Estimated by a model fitted to DFT

When B on Ga's site next to S on O's site in β-Ga2O3 [C2/m] is calculated with surrogate HSE06 (remark: shallow levels aren't counted), the +4/+2 thermodynamic level below the CBM is 2.75 eV.

When the Pd_Si-Fe_i complex in diamond cubic Si [Fd-3m] is calculated with surrogate HSE06 (remark: shallow levels aren't counted), the energy of the +1/0 transition below the conduction band bottom is 0.68 eV.

When Ga on O's site next to W on Al's site in rhombohedral LaAlO3 is calculated with surrogate HSE06 (remark: shallow levels aren't counted), the transition level below conduction band (+4/+2) is 3.04 eV.

When Cu on W's site next to Ga on S's site in bulk 2H-WS2 is calculated with ML-predicted HSE06 (remark: shallow levels aren't counted), the charge transition level (+1/0) below the conduction band minimum is 1.45 eV.

We ran ML-HSE06 on a complex of Li in place of one Zr atom and Mg replacing a Zr atom in baddeleyite (ZrO2) (remark: shallow levels aren't counted) and found that its charge transition level (0/-1) below the conduction band minimum is 4.15 eV.

We ran ML-predicted HSE06 on the F-on-O substitution with an interstitial N atom as its nearest neighbour in rutile SnO2 (remark: shallow levels aren't counted) and found that its transition level below conduction band (+4/+3) is 2.71 eV.

We ran ML-estimated HSE06 on a single Na atom replacing Ga as a nearest neighbour of Na occupying one In site in InGaZnO4 [P2/m] (an ordered alloy) (remark: shallow levels aren't counted) and found that its energy of the -3/-4 transition below the conduction band bottom is 0.97 eV.

When the N_O substitutional defect paired with one Y atom in place of a host Si atom at nearest-neighbour distance in alpha-quartz SiO2 is calculated with ML-HSE06 (remark: shallow levels aren't counted), the +1/0 transition level relative to the CBM (downward) is 5.79 eV.